Estimated by a model fitted to DFT

formula, system, method, binding energy (positive if they attract) (v_Si(-3) + K_i(+1) → v_Si–K_i(-2)) [eV]
zinc-blende SiGe, "V_Si-K_i complex, an ordered alloy", ML-estimated HSE06, 1.65